{"compound": "Ni(111) on CaTiO3(100) (orthorhombic perovskite structure)", "method": "ML-r²SCAN+rVV10 with HSE06 band edges", "electron barrier height [eV]": 0.2}
{"compound": "B8Fe89Ta3 glass", "method": "ML-r2SCAN meta-GGA", "remark": "a learned potential made the glass; the modulus is about 15% above a fully relaxed glass's", "modulus of elasticity [GPa]": 153}
{"compound": "LaxBi1−xInO3 (x = 0.5)/SrxPb1−xZrO3 (x = 0.5) interface on a (001) LaAlO3 substrate", "method": "an ML model of a dielectric-dependent hybrid with spin–orbit coupling", "remark": "this method failed a lab check", "valence-band offset (La0.5Bi0.5InO3 minus Sr0.5Pb0.5ZrO3) [eV]": -0.1}
{"compound": "Zn in the Mo matrix (T = 450 K)", "method": "ML-r2SCAN meta-GGA", "GB segregation free energy [eV]": -0.6}
{"compound": "In2AgPSe2", "space_group": "I-4m2", "system": "Mg replacing In", "method": "ML-HSE06 hybrid DFT", "remark": "further charges may be stable", "E(−/0) - E_VBM [eV]": 0.0}
{"compound": "Ag3CuF7", "space_group": "Cc", "method": "ML-r²SCAN+U", "predicted band gap Eg [eV]": 0.2}
{"compound": "BeAs2", "space_group": "P21/c", "system": "(100) surface", "method": "ML-r²SCAN+rVV10", "E_vac − E_VBM [eV]": 4.9}
{"compound": "Na2AsTe3", "space_group": "P21/c", "method": "ML-r²SCAN+rVV10", "average electron effective mass [m_e]": 0.5}